Estimates, from a fitted model

# ML-estimated longitudinal acoustic velocity [mm/μs]; ML-estimated volume per atom [Å³]
Sr₁₀Si₃Ti₇ | 3.8 33.2
Ag₂Se₀.₉₅Te₀.₀₅ | 3.1 20.5
Nd₅Gd₃O₁₂ (neodymium gadolinium oxide) | 5.4 15.58
Si3Ni5 | 6.4 11.26
intermetallic CsAl | 2.6 45.3
intermetallic TiMn₃ | 5.6 12.98
NaLa2ClS3 | 4.3 25.2
tetragonal AgGaS₁.₄O₀.₆ (I-42d) | 4.3 18.97
Fe4GdSi12 | 7.6 13.69
Zr₀.₅₇H₀.₄₃C₀.₉₄ | 7.3 10.38
Ca3Zr3Sn | 4.5 28.2
Zn0.74Pb0.0144Fe0.1656Mg0.08Al1.99O4 | 9 9.59
Ni₀.₉₅Ge₀.₀₅ (nickel germanide) | 5.8 10.96
SrMg2As2 | 5.1 25.0
Y₃Ni₀.₅Sn₀.₅Si₀.₅S₇ | 5.1 20.9
K8Zn14Cu4Sb28 | 3.4 28.7